Machine-learning estimates, not calculations

{"formula": "inverse perovskite Ti₃AlN (100)/orthorhombic V₂B₃ (010)", "xc": "ML-predicted r²SCAN+rVV10", "separation work [J/m²]": 6.2}
{"formula": "tetragonal Ir₃Si (001)/A15 Nb₃Au (100)", "xc": "ML-predicted r²SCAN+rVV10", "separation work [J/m²]": 5.6}
{"formula": "ζ-Fe2N-type W₂C (111)/monoclinic ScTaO₄ (111̄)", "xc": "ML-predicted r²SCAN+rVV10", "remark": "this method failed a lab check: work of separation", "separation work [J/m²]": 2.5}
{"formula": "CuPd(110) on TiO2(001) (brookite structure)", "xc": "ML-predicted r²SCAN+rVV10", "remark": "this method failed a lab check: a work of adhesion's change between two substrates", "ideal work of separation (W_sep) [J/m²]": 1.2}
{"formula": "tetragonal Sn (110)/hexagonal NbAu₂ (112̄0)", "xc": "ML-predicted r²SCAN+rVV10", "separation work [J/m²]": 2.3}
{"formula": "α-Ti₃AlC₂ (0001)/SnSe (100) (Pnma)", "xc": "ML-predicted r²SCAN+rVV10", "remark": "this method failed a lab check: work of separation", "separation work [J/m²]": 2.8}
{"formula": "orthorhombic PdSi (101)/hexagonal Hf (101̄0)", "xc": "ML-predicted r²SCAN+rVV10", "separation work [J/m²]": 3.6}
{"formula": "tetragonal MnGa (001)/TiO₂ (101) (P4₂/mnm)", "xc": "ML-predicted r²SCAN+rVV10", "remark": "this method failed a lab check: work of separation", "separation work [J/m²]": 2.1}
{"formula": "cubic V₃Sb (100)/cubic HfO₂ (110)", "xc": "ML-predicted r²SCAN+rVV10", "remark": "this method failed a lab check: work of separation", "separation work [J/m²]": 1.9}
{"formula": "Pm-3m TmMg(110) on P6/mmm TaB2(10-11)", "xc": "ML-predicted r²SCAN+rVV10", "separation work [J/m²]": 3}
{"formula": "P-6m2 NbN(10-10) on Fm-3m Li2S(110)", "xc": "ML-predicted r²SCAN+rVV10", "remark": "this method failed a lab check: work of separation", "separation work [J/m²]": 0.7}
{"formula": "rhombohedral KSmS₂ (0001)/rhombohedral YOF (0001)", "xc": "ML-predicted r²SCAN+rVV10", "separation work [J/m²]": 0.2}
{"formula": "hexagonal Tm (101̄0)/cubic SrTiO₃ (100)", "xc": "ML-predicted r²SCAN+rVV10", "remark": "this method failed a lab check: work of separation", "separation work [J/m²]": 3}
{"formula": "cubic Pd₃Sn (111)/body-centered cubic Na (111)", "xc": "ML-predicted r²SCAN+rVV10", "separation work [J/m²]": 1.5}
{"formula": "P213 RuSi(100) on P21/c NdPO4(010)", "xc": "ML-predicted r²SCAN+rVV10", "separation work [J/m²]": 0.7}
{"formula": "Fm-3m Co2FeAl(110) on R-3m Bi2Te3(0001)", "xc": "ML-predicted r²SCAN+rVV10", "remark": "this method failed a lab check: work of separation", "separation work [J/m²]": 1.1}
{"formula": "Nb (110) on a SiC (112̄0) (4H structure) substrate", "xc": "ML-predicted r²SCAN+rVV10", "remark": "this method failed its lab check", "ideal work of separation (W_sep) [J/m²]": 4.1}
{"formula": "cubic Ti₂C (111)/tetragonal MoB (001)", "xc": "ML-predicted r²SCAN+rVV10", "separation work [J/m²]": 5.4}
{"formula": "I4/mcm Mo5Ge3(110) on Fm-3m Ag(110)", "xc": "ML-predicted r²SCAN+rVV10", "separation work [J/m²]": 2.4}
{"formula": "Ni (001) on a WB (110) (α-MoB structure) substrate", "xc": "ML-predicted r²SCAN+rVV10", "remark": "this method has passed no lab check, and failed one on pairs that react", "ideal work of separation (W_sep) [J/m²]": 4.3}
{"formula": "cubic ScAl₃ (111)/orthorhombic Ca₃VN₃ (010)", "xc": "ML-predicted r²SCAN+rVV10", "remark": "this method failed a lab check: work of separation", "separation work [J/m²]": 1.3}
{"formula": "Ia-3 Sc2O3(100) on I222 Ag2BaSnS4(001)", "xc": "ML-predicted r²SCAN+rVV10", "separation work [J/m²]": 1.1}
{"formula": "hexagonal FeSn (202̄1)/trigonal BaMg₂P₂ (101̄1)", "xc": "ML-predicted r²SCAN+rVV10", "remark": "this method failed a lab check: work of separation", "separation work [J/m²]": 0.8}
{"formula": "face-centered cubic Al (111)/tetragonal TiAl (001)", "xc": "ML-predicted r²SCAN+rVV10", "separation work [J/m²]": 4.1}
{"formula": "CrSi2-type TaGe₂ (0001)/trigonal La₂O₂Se (0001)", "xc": "ML-predicted r²SCAN+rVV10", "remark": "this method failed a lab check: work of separation", "separation work [J/m²]": 1.5}
{"formula": "WC-type ZrTe (101̄0)/hexagonal VB₂ (101̄1)", "xc": "ML-predicted r²SCAN+rVV10", "separation work [J/m²]": 0.8}
{"formula": "hexagonal Cr₂AlC (101̄0)/cubic Th₃P₄ (110)", "xc": "ML-predicted r²SCAN+rVV10", "remark": "this method failed a lab check: work of separation", "separation work [J/m²]": 1.8}
{"formula": "P63/mmc Sr(10-11) on Fm-3m Ir(110)", "xc": "ML-predicted r²SCAN+rVV10", "separation work [J/m²]": 3.2}
{"formula": "tetragonal Ba₂HfS₄ (001)/cubic SrF₂ (111)", "xc": "ML-predicted r²SCAN+rVV10", "separation work [J/m²]": 0.4}
{"formula": "Cmcm HfSi2(021) on C2/m Ga2O3(100)", "xc": "ML-predicted r²SCAN+rVV10", "remark": "this method failed a lab check: work of separation", "separation work [J/m²]": 0.5}
{"formula": "La (111) on a ZrO₂ (210) (polar orthorhombic hafnia structure) substrate", "xc": "ML-predicted r²SCAN+rVV10", "remark": "this method failed a lab check: a work of adhesion's change between two substrates", "ideal work of separation (W_sep) [J/m²]": 1.8}
{"formula": "hexagonal PtSb (101̄0)/tetragonal TiAlN₂ (001) [rock salt (100)]", "xc": "ML-predicted r²SCAN+rVV10", "separation work [J/m²]": 1.3}